Estimates, from a fitted model

For each compound: ML-estimated Young's modulus [GPa]; ML-estimated atomic volume Ω [Å³]; ML-estimated melting point T_m [K]; ML-estimated characteristic Debye temperature [K]
orthorhombic Sc2GaB2 (Cmmm, no. 65), 230 13.48 1800 616
monoclinic Y2Co2Ge2C (C2/m, no. 12), 164 16.18 1600 374
Ti0.15V0.85C, 472 9.40 2800 934
La2Mn3O13Ti2, 199 11.43 1900 519
Nb3.54Co9.46, 251 12.39 1600 442
tetragonal SrSbSeO (P4/nmm, no. 129), 56 24.0 1300 226
La4Mn2P5, 104 22.6 1800 300
Nb8Co5, 219 15.11 1800 371
Gd2SnC, 103 23.1 1800 257
Ti0.9557Si0.0443, 132 17.20 1800 420
Ti0.91W0.09C, 477 10.45 3100 852
Yb3Li2BPd3, 65 18.04 1100 194
hexagonal Ge0.01Si0.99C1.017B0.015 (P63mc, no. 186), 415 10.40 2600 1074
Dy0.05Er0.95, 69 30.6 1700 188
Ta6V7, 132 15.89 2300 273
Ho2Ce4S9, 92 23.4 2000 288
Ta2NiC (P63/mmc), 272 12.93 2300 349
Si0.06Zr0.94Hf0.14N0.77, 297 13.81 2700 481
Rh2WB4, 362 9.56 2000 545
Cs2Cr4Se13, 32.4 26.5 1100 169
Fe2.72Ge1.28N0.95, 183 11.28 1200 392
Ti0.85Mo0.15C, 480 10.32 3000 881
RbGe3As3, 34.1 27.3 830 196
Te(HO)2, 33.3 12.24 560 239